At the ML-r2SCAN+rVV10 level, amorphous Si21.4Al9.9Sr5.5O63.2 (remark: a learned potential made the glass) shows a mean coordination of the cations of 4.48.